A fitted model's guesses for real and hypothetical materials (not first-principles results):

Sr2CaF8 (space group P31); ML-r²SCAN; electron effective mass: 14 m₀
InRaSiH (space group P3m1); ML-r²SCAN; electron effective mass: 0.18 m₀
Ca3P4O13 (space group C2/c); ML-r²SCAN; electron effective mass: 0.5 m₀
NaFe5O8 (space group P4332); ML-r2SCAN+U; electron effective mass: 3 m₀
SrIBr (space group P-3m1); ML-r²SCAN; electron effective mass: 0.6 m₀
B22H12S4 (space group C2/c); ML-r2SCAN+rVV10; electron effective mass: 2.5 m₀
PbTlBr2Cl (space group Cmcm); ML-r2SCAN+rVV10; electron effective mass: 0.5 m₀
LaKTeSe (space group R3m); ML-r2SCAN+rVV10; electron effective mass: 0.6 m₀
Ni3RaY4O12 (space group P-1); ML-r2SCAN+U; electron effective mass: 1.2 m₀
FeHo3O6 (space group C2); ML-r2SCAN+rVV10; electron effective mass: 21 m₀
Sc2Pr2SrO7 (space group Cmc21); ML-r2SCAN+rVV10; electron effective mass: 1.1 m₀
Ta3LaRa3O12 (space group R3m); ML-r²SCAN; electron effective mass: 1.6 m₀